1. Li2Al2Ta2O9 (P-3c1): ML-r²SCAN reflectance R (hν < E_g) 0.105
2. La2AlSbO7 (No. 74): ML-HSE06 reflectance R (hν < E_g) 0.107